- Ta9Cr6Ga3Co2Sn2 (space group P4/mmm, tetragonal): ML-r²SCAN Pugh ratio (K/G) 2.0
- HfCoRhPt (space group Pmmm, orthorhombic): ML-r²SCAN density of states at the Fermi energy 0.40 per eV per atom